A fitted model's guesses for known or invented materials (not calculations)

## BaSi2O5 (100)/TlCl (100) heterojunction
ML-r²SCAN+rVV10 with HSE06 band edges results
valence offset (film less substrate): -1.86 eV

## NiNb3O8 in P21/c, (001) surface, from the bulk band edges
ML-DFT-HSE06 results
ionization potential: 5.11 eV

## amorphous (SiO2)0.691(B2O3)0.164(Al2O3)0.048(MgO)0.097
ML-DFT-r2SCAN results
remark: a learned potential made the glass
static dielectric constant: 4.26

## P63/mmc K3Bi(10-11) on P21/m TiS3(001)
ML-r²SCAN+rVV10 with HSE06 band edges results
valence offset (film less substrate): 0.62 eV

## MgO (100) with a Nb (110) overlayer, coincidence cell 2
ML-r²SCAN+rVV10 results
remark: this method failed a lab check
work of separation: 0.85 J/m²

## Cd1 In1 Sb1 Te1 in P2_12_12_1
ML-DFT-r2SCAN results
hole mass: 0.45 m_e

## Mg2 Sn2 Ta1 in P2_1/m
ML-r²SCAN+rVV10 results
formation energy: -0.05 eV/atom

## (1 1 1) Cu1 Fe2 Mn1 surface in Pbcn
ML-DFT-r2SCAN results
surface energy: 2.05 J/m2